According to ML-r2SCAN+rVV10 shifted to the HSE06 gap, TlSrLaBr6 in P-31c has a refractive index at long wavelengths of 1.80.
According to ML-r2SCAN+rVV10 shifted to the HSE06 gap, SrAg2SnSe4 in I222 has a refractive index at long wavelengths of 2.75.
At the ML-r2SCAN shifted to the HSE06 gap level, ordered Sr0.5Ca0.5SnO3 in #26 shows a refractive index at long wavelengths of 1.92.
According to ML-r2SCAN+rVV10 shifted to the HSE06 gap, BaHfRb2Se4 in #10 has a refractive index at long wavelengths of 2.34.